At the ML-r2SCAN level, the (001) surface of MnPd5Al2 (space group P-4m2) shows a surface energy of 1.68 J/m^2.
At the ML-r²SCAN+rVV10 level, a (110)-oriented surface of Bi3Cu4Hg (space group P4/mmm) shows a surface energy of 0.52 J/m^2.
At the ML-r2SCAN level, a (115)-oriented surface of AgMg2Zn3 (space group Fmmm) shows a surface energy of 0.93 J/m^2.
At the ML-r²SCAN+rVV10 level, the (100) surface of NbO (space group Pm-3m) shows a surface energy of 1.99 J/m^2.
At the ML-r2SCAN level, a (010)-oriented surface of MnNZn (space group Cm) shows a surface energy of 1.07 J/m^2.
According to ML-r2SCAN, a (20-1)-oriented surface of LiSe2TlZn (space group C2/m) has a surface energy of 0.19 J/m^2.
At the ML-r²SCAN+U level, a (010)-oriented surface of Ca2O6VW (space group P2_1/c) shows a surface energy of 1.42 J/m^2.
At the ML-r2SCAN level, a (114)-oriented surface of Al4InRhSc (space group P4/mmm) shows a surface energy of 1.33 J/m^2.